Surrogate-model predictions for known or invented materials

At the ML-r²SCAN, from the Fermi surface level, In2Ta2O5 [Pm] shows a mean free-carrier plasma frequency ω_pl of 3.7 eV.

At the ML-DFT (r2SCAN) level, Na3Zn2PtO6 [C2/m] shows a plasma energy of 1.2 eV.

According to ML-DFT (r2SCAN), La2 Pt4 Sb3 Si1 [No. 115] has a plasma energy of 3.9 eV.

According to ML-r²SCAN+rVV10, Ag1 C3 Te4 [No. 44] has a plasma energy of 3.4 eV.

At the ML-DFT (r2SCAN) level, La2 Rh2 Sc3 [No. 12] shows a plasma energy of 2.5 eV.

According to ML-DFT (r2SCAN), Ca6 Mg14 Mo2 Sb11 [No. 143] has a plasma energy of 1.0 eV.

According to ML-DFT (r2SCAN), K3Y12ZnFe3Ge16 [Cm] has a plasma energy of 1.4 eV.

At the ML-DFT (r2SCAN) level, Ni4Zn3Al6Si [P63/mmc] shows a plasma energy of 4.8 eV.